{"compound": "orthorhombic W2ZnOs2", "space_group": "Immm, #71", "method": "ML-DFT (r2SCAN)", "lowest principal unscreened plasma frequency [eV]": 3.23}